Note: every value here is a machine-learned estimate of the named method's result; none was calculated or measured. Some random noise has been added.

Question: For interstitial S next to interstitial Zn in zinc-blende GaP (F-43m), what is the binding energy Eb for neutral pair from neutral constituents (energy cost of separating the pair) in estimated HSE? Answer: 1.5 eV.
Our estimated HSE estimate of the binding energy (positive if they attract) (between neutral defects) for aluminum-site tantalum neighboring aluminum-site boron in 2H-AlN is 1.5 eV.
In estimated HSE, the E$_{bind}$ (neutral pair from neutral constituents, positive = bound) associated with the vacancy–C complex ($\mathrm{Vac_{Hf}}$–$\mathrm{C_{Hf}}$) in ferroelectric orthorhombic hafnium oxide is 0.87 eV.
Method: estimated HSE; property: binding energy Eb for neutral pair from neutral constituents (positive = bound); structure: a nearest-neighbor P(O)–N(i) pair in hafnon (HfSiO4); value: 3.7 eV.
The estimated HSE number for the binding energy (positive if they attract) (between neutral defects) of the C<sub>O</sub>-Hf<sub>i</sub> complex in cubic O<sub>3</sub>Sc<sub>2</sub> (Ia-3, no. 206) is about 6.0 eV.
The estimated HSE result for the binding energy (positive if they attract) (between neutral defects) of a Hf–Cl defect pair (Hf(i)–Cl(i)) in alpha-Al2O3 (R-3c) is about 7.2 eV.
For Pd on the W site complexed with Mo on the W site in 2H-WS₂ (P6₃/mmc), the complex binding energy (neutral defects, > 0 is attractive) at the estimated HSE level of theory is 0.4 eV.
The estimated HSE value of the binding energy (positive if they attract) (between neutral defects) for interstitial Co next to interstitial Mn in rutile SnO2 (P42/mnm) is about -0.1 eV.
For reference, the estimated HSE association energy (neutral defects, positive = bound) for a substitutional Sb impurity at the Ce site complexed with a Co interstitial (Sb_{Ce}–Co_{i}) in ceria (CeO2) (Fm-3m, no. 225) is 2.57 eV.
Note that the estimated HSE binding energy (neutral pair from neutral constituents, positive means attraction) for a vacancy of Hf next to Sb on Zr's site in HfZrO4 (Pc, an ordered alloy) is about 4.0 eV.
With estimated HSE, the binding energy (positive if they attract) (between neutral defects) for the Fe-N pair (Fe_i–N_O) in alpha-quartz SiO2 is about 5.7 eV.
When a single Zr atom replacing Te immediately neighbouring In at a site normally held by Te in ML MoTe2 is treated with estimated HSE, the binding energy (cost of moving the two defects far apart, all species neutral) is 0.8 eV.
With the estimated HSE functional, the pairing energy (neutral pair from neutral constituents, positive if bound) for the Ga–Cr complex (Ga_W–Cr_i) in 2H-tungsten diselenide (P6_3/mmc) works out to 3.15 eV.
